Estimated by a model fitted to DFT

ML-estimated r2SCAN gives nitrogen migration by the interstitial mechanism in HfO2 (Pca21) (polar orthorhombic, charge +3) a migration energy of 0.9 eV. ML-estimated HSE06 gives a single C atom replacing Si adjacent to Te substituting for C in 4H-SiC a binding energy, neutral complex from neutral partners of 2.16 eV. ML-estimated HSE06 predicts that the Sb_Si-Sr_Si pair in diamond cubic Si (Fd-3m) (remark: shallow levels aren't counted) has a (0/-1) level measured from the valence band maximum of 0.7 eV. surrogate HSE06 gives the Re_Zr-V_O pair in monoclinic ZrO2 (P21/c) a binding energy (positive if they attract) (Re_Zr(+2) + v_O(+2) → Re_Zr–v_O(+4)) of -0.56 eV. estimated HSE06 gives Ca on Ga's site next to I on N's site in wurtzite GaN a charge-neutral pair binding energy of 3.44 eV. surrogate HSE06 predicts that interstitial Co paired with Co at an interstitial site at nearest-neighbour distance in wurtzite AlN has a complex binding energy with E_F at the valence band's top of -1.77 eV. estimated HSE06 predicts that a nearest-neighbor pair of a Na atom at an interstitial site and a Cu atom at an interstitial site in α-quartz SiO2 (remark: shallow levels aren't counted) has a transition level above valence band (0/-2) of 7.69 eV. ML-predicted HSE06 gives barium on the gallium site paired with a Te_As substitution in zinc-blende GaAs a binding energy, neutral complex from neutral partners of 1.48 eV. ML-estimated HSE06 predicts that Ga on Hf's site next to interstitial Cu in HfZrO4 (Pc) (an ordered alloy) has a complex binding energy, Ga_Hf(0) + Cu_i(+2) → Ga_Hf–Cu_i(+2) of 0.93 eV. ML-estimated HSE06 gives a Sn_Al substitution beside a Mg atom occupying an Al site in alpha-Al2O3 (R-3c) a complex binding energy, Mg_Al(0) + Sn_Al(+1) → Mg_Al–Sn_Al(+1) of 0.15 eV. estimated HSE06 gives Si interstitial in the -2 charge state in C (diamond-cubic) a migration enthalpy of 4.28 eV. ML-HSE06 predicts that C on O's site next to interstitial Na in rutile TiO2 (P42/mnm) has a binding energy (positive if they attract) (C_O(+4) + Na_i(+1) → C_O–Na_i(+5)) of 0.01 eV.